Surrogate-model predictions

Within ML-DFT-HSE06, As_O-Cu_Hf in zircon-type HfSiO4 is found to have an E_bind (As_O^5+ + Cu_Hf^- -> (As_O-Cu_Hf)^4+, positive = bound) of 5.08 eV.
Within ML-estimated DFT-HSE06, a defect pair of a Si interstitial and the vanadium interstitial in c-Si is found to have an E_bind (Si_i^0 + vanadium_i^+ -> (Si_i-vanadium_i)^+, positive = bound) of 2.25 eV.